Approximate values from a learned model.

## F-43m GaAs(110) on R-3m Al4C3(0001)
ML-r²SCAN+rVV10 results
remark: this method failed a lab check
work of separation: 0.42 J/m²

## PtSb(10-10) (P6_3/mmc)/Sb2Te3(0001) (R-3m) junction
ML-r²SCAN+rVV10 results
remark: this method failed a lab check
work of separation: 0.38 J/m²

## InSb(110) (F-43m)/SrCN2(01-12) (R-3m) junction
ML-r²SCAN+rVV10 results
remark: this method failed a lab check
work of separation: 0.39 J/m²

## ScS(100) (Fm-3m)/HgCdTe2(001) (P-4m2) [zincblende (100)] junction
ML-r²SCAN+rVV10 results
remark: this method failed a lab check
work of separation: 0.63 J/m²

## Fm-3m Pt(100) on P63/mmc Ti3AlC2(0001)
ML-r²SCAN+rVV10 results
remark: this method failed a lab check
work of separation: 6.54 J/m²

## SnTe(100) (Fm-3m)/Rh2P(111) (Fm-3m) junction
ML-r²SCAN+rVV10 results
remark: this method failed a lab check
work of separation: 1.61 J/m²

## GeS(100) (Pnma)/Ti2O3(0001) (R-3c) junction
ML-r²SCAN+rVV10 results
remark: this method failed a lab check
work of separation: 1.38 J/m²

## YbHg(110) (Pm-3m)/RuAl(111) (Pm-3m) junction, fit 4
ML-r²SCAN+rVV10 results
remark: this method failed a lab check
work of separation: 3.36 J/m²